Surrogate-model predictions

formula  functional  work of separation W_sep [J/m2]
orthorhombic CuTe(001) on a hexagonal NbN(10-11) substrate  ML-predicted r2SCAN+rVV10  2.05
cubic Rb2PbCl6(111) on a rhombohedral KDyS2(0001) substrate  ML-predicted r2SCAN+rVV10  0.52